Values estimated by a neural network:

We ran ML-HSE06+SOC on the junction between In0.75Al0.25As0.3125P0.125Sb0.5625 and Hg0.3125Mg0.6875Te, pseudomorphic on Hg0.625Zn0.375Te(001) (remark: this method failed a lab check) and found that its conduction band discontinuity ΔEc (positive if higher in the second layer) is 0.54 eV.
When the junction between In0.625Al0.0625Ga0.3125P and GaSb, pseudomorphic on GaSb(001) is calculated with ML-HSE06+SOC (remark: this method failed a lab check), the conduction band discontinuity ΔEc (positive if higher in the second layer) is 0.44 eV.
We ran ML-HSE06+SOC on the junction between In0.75Al0.25As and Hg0.6875Mg0.3125Se, pseudomorphic on GaSb(001) (remark: this method failed a lab check) and found that its conduction band discontinuity ΔEc (positive if higher in the second layer) is -0.42 eV.
When the junction between In0.5Ga0.5Sb and AlSb, pseudomorphic on In0.625Al0.375Sb(001) is calculated with ML-HSE06+SOC (remark: this method failed a lab check), the conduction band discontinuity ΔEc (positive if higher in the second layer) is 0.69 eV.
We ran ML-HSE06+SOC on the junction between MgS0.25Se0.625Te0.125 and GaAs0.0625Sb0.9375, pseudomorphic on InP(001) (remark: this method failed a lab check) and found that its conduction band discontinuity ΔEc (positive if higher in the second layer) is -0.15 eV.
We ran ML-HSE06+SOC on the junction between In0.3125Ga0.6875As0.75Sb0.25 and InAs, pseudomorphic on InP(001) (remark: this method failed a lab check) and found that its conduction band discontinuity ΔEc (positive if higher in the second layer) is -0.31 eV.
When Ge/In0.6875Al0.3125As0.375P0.625 on GaAs(001) is calculated with ML-HSE06+SOC (remark: this method failed a lab check), the conduction band discontinuity ΔEc (positive if higher in the second layer) is 0.14 eV.
When In0.5Al0.5As0.5Sb0.5/In0.8125Al0.0625Ga0.125As on GaSb(110) is calculated with ML-HSE06+SOC (remark: this method failed a lab check), the conduction band discontinuity ΔEc (positive if higher in the second layer) is -0.89 eV.
We ran ML-HSE06+SOC on In0.1875Ga0.8125As0.6875Sb0.3125/Al0.625Ga0.375As0.8125Sb0.1875 on In0.75Ga0.25As(001) (remark: this method failed a lab check) and found that its conduction band discontinuity ΔEc (positive if higher in the second layer) is 0.60 eV.
When the junction between In0.0625Al0.6875Ga0.25N and In0.125Al0.875N, pseudomorphic on GaN(10−10) is calculated with ML-HSE06+SOC (remark: this method failed a lab check), the conduction band discontinuity ΔEc (positive if higher in the second layer) is 0.00 eV.
When the junction between CdSe0.9375S0.0625 and Si, pseudomorphic on Ge(110) is calculated with ML-HSE06+SOC (remark: this method failed a lab check), the conduction band discontinuity ΔEc (positive if higher in the second layer) is 0.25 eV.
We ran ML-HSE06+SOC on the junction between InAs0.75P0.25 and In0.125Ga0.875As0.125Sb0.875, pseudomorphic on InAs(110) (remark: this method failed a lab check) and found that its conduction band discontinuity ΔEc (positive if higher in the second layer) is 0.64 eV.
We ran ML-HSE06+SOC on Si0.375Ge0.53125Sn0.09375/Si0.9375Ge0.0625 on Si0.5Ge0.5(001) (remark: this method failed a lab check) and found that its conduction band discontinuity ΔEc (positive if higher in the second layer) is -0.43 eV.
We ran ML-HSE06+SOC on the junction between Hg0.25Mg0.75S and Zn0.0625Mg0.9375S, pseudomorphic on GaAs(110) (remark: this method failed a lab check) and found that its conduction band discontinuity ΔEc (positive if higher in the second layer) is 0.93 eV.
We ran ML-HSE06+SOC on the junction between In0.375Ga0.625As0.75P0.25 and GaAs0.5625P0.4375, pseudomorphic on GaAs(110) (remark: this method failed a lab check) and found that its conduction band discontinuity ΔEc (positive if higher in the second layer) is 0.28 eV.
When the junction between GaAs0.75Sb0.25 and In0.5Al0.5As0.5625P0.4375, pseudomorphic on AlAs(001) is calculated with ML-HSE06+SOC (remark: this method failed a lab check), the conduction band discontinuity ΔEc (positive if higher in the second layer) is 0.23 eV.